Surrogate-model predictions

Fm-3m HfC (100) grown on I-43d Sc₄C₃ (100); ML-estimated r2SCAN+rVV10 (remark: this method failed a lab check: work of separation); work of separation per unit area 2.3 J m-2
Pnma Ni3B(010) on Cmcm Zr3AlN(010); ML-estimated r2SCAN+rVV10; work of separation per unit area 5.4 J m-2
Fd-3m LuIr₂ (110) grown on Pnma GaO₂H (100); ML-estimated r2SCAN+rVV10 (remark: this method failed a lab check: work of separation); work of separation per unit area 1.8 J m-2
Pb (111) on rock salt-type TaN (001); ML-estimated r2SCAN+rVV10 (remark: this method has passed no lab check, and failed one on pairs that react); interface separation energy 1.2 J m-2
Fm-3m ZrN(100) on Fm-3m Co2MnGe(110); ML-estimated r2SCAN+rVV10; work of separation per unit area 2.7 J m-2
I4/mmm TiGa₃ (001) grown on P-6m2 MoC (10-10); ML-estimated r2SCAN+rVV10; work of separation per unit area 4.1 J m-2
I4/mmm WSi₂ (110) grown on I4₁/a CaZnF₄ (001); ML-estimated r2SCAN+rVV10 (remark: this method failed a lab check: work of separation); work of separation per unit area 0.8 J m-2
I4₁/amd BaCu₂O₂ (100) grown on R-3 MgPSe₃ (0001); ML-estimated r2SCAN+rVV10; work of separation per unit area 0.6 J m-2
Pm-3m SmRh(100) on P63mc MoN(10-10); ML-estimated r2SCAN+rVV10; work of separation per unit area 3.8 J m-2
P6/mmm AlB₂ (10-12) grown on P3₁21 BaZnO₂ (01-12); ML-estimated r2SCAN+rVV10 (remark: this method failed a lab check: work of separation); work of separation per unit area 1.6 J m-2
P42/mnm TiO2(100) on I4/mmm Rb2HgO2(110); ML-estimated r2SCAN+rVV10; work of separation per unit area 0.4 J m-2
Pm-3m SrMg (100) grown on P6₃/mmc Sc₂O₂S (0001); ML-estimated r2SCAN+rVV10 (remark: this method failed a lab check: work of separation); work of separation per unit area 0.9 J m-2